# A fitted model's guesses

When Zr(0001) deposited on Sc-ended aluminium diboride-structured ScB2(11−21) is calculated with ML-r2SCAN+rVV10 (remark: this method failed a lab check), the reversible work per unit area to separate the interface into two free surfaces is 2.90 J/m2.

We ran ML-r2SCAN+rVV10 on Mo(110) deposited on tugarinovite-structured WO2(100) (remark: this method failed a lab check) and found that its reversible work per unit area to separate the interface into two free surfaces is 2.77 J/m2.

We ran ML-r2SCAN+rVV10 on W(110) deposited on rock salt-structured VC(110) (remark: this method failed a lab check) and found that its reversible work per unit area to separate the interface into two free surfaces is 5.75 J/m2.

When Tl(0001) deposited on FeB-structured TiSi(110) is calculated with ML-r2SCAN+rVV10 (remark: this method failed a lab check), the reversible work per unit area to separate the interface into two free surfaces is 1.17 J/m2.

When Co(0001) deposited on FeSi-structured CoSi(110) is calculated with ML-r2SCAN+rVV10 (remark: this method failed a lab check), the reversible work per unit area to separate the interface into two free surfaces is 3.74 J/m2.

We ran ML-r2SCAN+rVV10 on Co(0001) deposited on ζ-Fe2N-structured W2C(101) (remark: this method failed a lab check) and found that its reversible work per unit area to separate the interface into two free surfaces is 4.16 J/m2.

We ran ML-r2SCAN+rVV10 on Pd(111) on CoSi(001) (FeSi structure) (remark: this method failed a lab check) and found that its reversible work per unit area to separate the interface into two free surfaces is 3.97 J/m2.

When Sr(111) deposited on X1 oxyorthosilicate-structured La2SiO5(−101) is calculated with ML-r2SCAN+rVV10 (remark: this method failed a lab check), the reversible work per unit area to separate the interface into two free surfaces is 0.82 J/m2.

We ran ML-r2SCAN+rVV10 on Cr(110) on Hf-ended HfB2(0001) (aluminium diboride structure) (remark: this method failed a lab check) and found that its reversible work per unit area to separate the interface into two free surfaces is 4.56 J/m2.

We ran ML-r2SCAN+rVV10 on RuAl(110) deposited on Ti-ended 211 MAX-structured Ti2SnC(0001) (remark: this method failed a lab check) and found that its reversible work per unit area to separate the interface into two free surfaces is 4.97 J/m2.

We ran ML-r2SCAN+rVV10 on TiN(001) deposited on Ti-ended 211 MAX-structured Ti2AlC(0001) (remark: this method failed a lab check) and found that its reversible work per unit area to separate the interface into two free surfaces is 2.97 J/m2.

When TiAl(101) deposited on V-ended 211 MAX-structured V2AlC(0001) is calculated with ML-r2SCAN+rVV10 (remark: this method failed a lab check), the reversible work per unit area to separate the interface into two free surfaces is 4.51 J/m2.

We ran ML-r2SCAN+rVV10 on Ca(111) deposited on fluorite-structured BaF2(111) (remark: this method failed a lab check) and found that its reversible work per unit area to separate the interface into two free surfaces is 0.52 J/m2.

We ran ML-r2SCAN+rVV10 on Pt(001) deposited on CrB-structured VB(111) (remark: this method failed a lab check) and found that its reversible work per unit area to separate the interface into two free surfaces is 5.03 J/m2.

We ran ML-r2SCAN+rVV10 on Al(001) on ZrC(110) (rock salt structure) (remark: this method failed a lab check) and found that its reversible work per unit area to separate the interface into two free surfaces is 3.70 J/m2.

We ran ML-r2SCAN+rVV10 on Ca(001) deposited on cubic perovskite-structured KMgF3(110) (remark: this method failed a lab check) and found that its reversible work per unit area to separate the interface into two free surfaces is 0.66 J/m2.